Machine-learning estimates, not calculations

HfO2 (Pca21), first-neighbour pair formed by a single Mg atom replacing Hf and Lu substituting for Hf by ML-estimated HSE06 → binding energy (attraction positive) for Lu_Hf(-1) + Mg_Hf(+1) → Lu_Hf–Mg_Hf(0) 0.85 eV